formula; space group; system; method; remark; result
MgAsS2Hg; R-3m; -; ML-rev-vdW-DF2; -; estimated band gap 0.5 eV
ScWN3; Pnma; -; ML-r2SCAN; -; bulk modulus 134 GPa
InSe (0001) (P63/mmc)/tetragonal CdF2 (110); -; -; ML-r2SCAN+rVV10 with HSE06 band edges; -; valence offset (film less substrate) 3.7 eV
crystalline BeLa on amorphous Al2O3; -; -; ML-r2SCAN; "a learned potential made the glass; this method failed a lab check"; effective work function 3.3 eV
interface of CdMgSe (Cd fraction 0.625) with In0.75Al0.25As0.5Sb0.5 (substrate: GaSb(001)); -; -; ML-HSE06 + SOC; this method failed a lab check; electron barrier from the first layer into the second 0.0 eV
ZrSiSe/1L SnS; -; -; ML-r2SCAN+rVV10 with HSE06 band edges; this method failed a lab check; electron barrier 1.7 eV
Sr9Al6Ga3Ir4; P-1; -; ML-r2SCAN; -; shear modulus 24 GPa
Zn2TeSe; P-4m2; -; ML-HSEsol; -; static dielectric constant 10
ScZn; Pm-3m; migration of the Sc interstitial, path: the easiest; ML-r2SCAN on a learned potential's paths; -; migration barrier 0.3 eV
amorphous Hf37Si6Se57; -; -; ML-r2SCAN with HSE06's shift; "a learned potential made the glass; this method failed a lab check"; estimated Tauc gap 2.4 eV
GdMg7Mo4O5; P21; -; ML-r2SCAN+rVV10; -; formation energy -1.6 eV per atom
Li7MgCu4Ge3Au; P63/mmc; (10-12) face; ML-r2SCAN+rVV10; -; surface energy 1.0 J/m²
Y4Cr; Fdd2; -; ML-r2SCAN; -; plasma frequency 1.4 eV
Sb2SiSe7; P31m; -; ML-r2SCAN+rVV10; -; estimated band gap 0.1 eV
Zn4Fe3Ag8IrF28; C2/c; -; ML-r2SCAN+U and HSE06; -; static dielectric constant 9
Ba2CdSbP; Cmc21; -; ML-G0W0 with spin-orbit coupling; -; estimated band gap 1.0 eV
NiSi2 (111)/1L α-In2Se3 (tetrahedral In down); -; -; ML-r2SCAN+rVV10; -; unrelaxed work of separation 0.3 J/m²
Ho2RuB6; Pbam; -; ML-r2SCAN; 4f levels left out; estimated band gap 0.0 eV
RhAlO3; R-3; -; ML-HSE06; -; electronic permittivity 5.2
Ta2ON2; Pm-3; -; ML-r2SCAN; -; bulk modulus 300 GPa
Pt2Al; I4/mmm; (112) face; ML-r2SCAN; -; work function 5.0 eV
film of MgAl2O4 (110) on NaF (100); -; -; ML-r2SCAN+rVV10; this method failed a lab check; work of separation 0.8 J/m²
Tl3Ac2SbSe6; C2; -; ML-r2SCAN+rVV10; -; hole mass 0.5 m_e
Ba3PtO4; P4/mbm; interchange of one Ba atom and one Pt atom, charge: 0; ML-r2SCAN; -; energy to exchange two nearby atoms 4.0 eV